Calculated results with some random noise added

Calculations on C on Si's site next to interstitial K in alpha-quartz SiO2 (P3221) with approximate HSE06 yield a binding energy of the complex formed via C_Si(0) + K_i(0) → C_Si–K_i(0) of 2.56 eV. With approximate HSE06, we obtain for substitutional Ge on the Si sublattice next to a Zn_Si substitution in diamond cubic Si (Fd-3m) a binding energy (positive if they attract) (Ge_Si(0) + Zn_Si(-2) → Ge_Si–Zn_Si(-2)) of 0.12 eV. Calculations on the nearest-neighbour configuration of C substituting for O and one Al atom in place of a host Ga atom in β-Ga2O3 with approximate HSE06 (remark: Al_Ga–C_O(+2) has rearranged away from the named sites; the host may rearrange around Al_Ga–C_O(+2); the host may rearrange around C_O(+2)) yield a binding energy associated with Al_Ga(0) + C_O(+2) → Al_Ga–C_O(+2) of -0.3 eV. Calculations on Ti on Hf's site next to interstitial F in m-HfO2 with approximate HSE06 (remark: Ti_Hf–F_i can rearrange into a lower defect; F_i can rearrange into a lower defect) yield a binding energy for Ti_Hf(-2) + F_i(-1) → Ti_Hf–F_i(-3) of -0.36 eV.